Compound & Space group & Case & Theory & Work function Φ [eV] \\
\hline
LaAu2As2 & P4/mmm & (001) surface & ML-r2SCAN meta-GGA & 4.81 \\
Ba3Lu2O7 & I4/mmm & (101) surface & ML-r2SCAN meta-GGA & 4.01 \\